Provenance: each value below was estimated by a machine-learned model emulating the named method, and none was calculated or measured. Some random noise has been added.

Q: What is the estimated HSE06 pairwise binding energy for the nearest-neighbour configuration of Pd occupying one Si site and Ti at a site normally held by Si in Si (Fd-3m) (remark: all defects neutral)? A: 1.0 eV.
For the interstitial binding energy (relative to the existing neutral cluster and a distant neutral interstitial, positive if bound) for a vacant site bordered by two In in substitutional positions in silicon after capturing interstitial Sc, the estimated HSE06 value is 2.3 eV.
In the case of a complex of Nb occupying one Ge site and an interstitial F atom at nearest-neighbour separation in SiGe (F-43m), the neutral complex binding energy from estimated HSE06 is 1.72 eV.
Result for a complex of one vacancy and three Al on adjoining lattice sites in Ge with one Nb atom in an interstitial position attached (remark: all defects neutral), estimated HSE06 level, interstitial-to-cluster binding energy: 2.16 eV.
If you need the defect binding energy (pair and separate parts all uncharged, positive means bound) for the Zn_Si substitutional defect and Nb at an interstitial site on neighbouring sites in silicon, estimated HSE06 gives 2.4 eV.
Estimated HSE06 | an interstitial Ta atom attached to a vacancy decorated with three Ga on adjacent substitutional sites in Si | attachment energy (one extra neutral interstitial joining a neutral cluster, positive if bound) | 2.06 eV
Property: pair binding strength (energy by which the neutral pair lies below its separate neutral constituents); system: the nearest-neighbour configuration of one Fe atom in an interstitial position and one S atom in place of a host Si atom in SiGe, ordered as zinc blende (the real alloy is random); estimated HSE06 value: about 0.8 eV.
Using estimated HSE06, we find that the vacancy-dopant cluster binding energy (amount by which the neutral cluster lies below all its isolated neutral parts) for the Mg2Bi2V cluster in Si (Fd-3m) is 7.5 eV.
At the estimated HSE06 level, the pair binding energy for As occupying one Ge site adjacent to a single Au interstitial in germanium (remark: all defects neutral) is 0.9 eV.
For the defect binding energy (pair and separate parts all uncharged, positive means bound) for a pair of adjacent defects in germanium comprising Sb occupying one Ge site and F occupying one Ge site, the estimated HSE06 value is about 0.7 eV.
Here the binding energy (neutral pair relative to its separate neutral parts, positive if bound) for the Pt_i defect immediately neighbouring Mg at a site normally held by Si in SiGe, ordered as zinc blende (the real alloy is random) is given by estimated HSE06 as 1.7 eV.
As for silicon containing Hf at an interstitial site attached to the dopant-decorated vacancy Mg3V (remark: all defects neutral), the stepwise interstitial binding energy with estimated HSE06 comes out at about 1.7 eV.
Turning to the vacancy-centred PTe3V cluster in germanium (remark: all defects neutral), the estimated HSE06 overall binding energy amounts to 8.4 eV.
For the neutral-pair binding energy (positive when the pair is more stable than its separate neutral parts) of a defect pair in Ge (Fd-3m) with one La atom in place of a host Ge atom next to Si on a host lattice site, estimated HSE06 yields about 0.2 eV.
The pair binding energy (neutral charge states, negative if unbound) that estimated HSE06 assigns to Re substituting for Ge in the first coordination shell of one vanadium atom in place of a host Si atom in SiGe (F-43m) is 2.7 eV.
